{"formula": "Au1 Ta3 Zr2", "sg": "P-4m2", "xc": "ML-PBEsol + SOC", "bulk resistivity at room temperature [micro-ohm cm]": 69}
{"formula": "Ca7 Cl2 H12", "sg": "P-6", "xc": "ML-r²SCAN", "effective hole mass [m_0]": 3.9}
{"formula": "amorphous Si0.92Ti0.08O1.66N0.23", "xc": "ML-r²SCAN", "remark": "a learned potential made the glass", "energy of formation per atom [eV/atom]": -2.66}
{"formula": "PbTiO3/SrHf0.25Ti0.75O3 on Sr0.5Pb0.5TiO3(001)", "xc": "an ML model of a dielectric-dependent hybrid + SOC", "remark": "this method failed a lab check", "conduction band offset Ec(SrHf0.25Ti0.75O3) − Ec(PbTiO3) [eV]": 0.17}
{"formula": "AgInTe2", "sg": "I-42d", "case": "(110) surface", "xc": "ML-r2SCAN+rVV10", "IP [eV]": 5.35}
{"formula": "O4 Ru1 Sr2", "sg": "I4/mmm", "xc": "ML-r²SCAN", "free-carrier plasma frequency [eV]": 2.58}
{"formula": "Hf1 P1 Se1", "sg": "Immm", "xc": "ML-HSE", "estimated Eg [eV]": 0.00}
{"formula": "amorphous Ca72Co14Cu14", "xc": "ML-r²SCAN", "remark": "a learned potential made the glass", "ΔE_form [eV/atom]": 0.08}